formula & space group & system & method & ionization energy [eV] \\
\hline
CdLi$_2$Sr$_2$Ba$_2$O$_6$ (001) surface & P-1 & from the bulk band edges & ML-r²SCAN & 3.62 \\